compound  symmetry  theory  spectral reflectance R(λ) at 650 nm [%]
Pb4PtRuCa2  Amm2, No. 38  ML-r²SCAN  52.4
Cd5GeAl2  Pbam, No. 55  ML-r²SCAN  77.9